Machine-learning estimates, not calculations

Crystal	Case	Functional	Remark	Transition level for +2/+1 relative to the VBM [eV]
monoclinic HfO2	Ni_i defect paired with Ti at a site normally held by Hf at nearest-neighbour distance	estimated HSE06	shallow levels aren't counted	2.28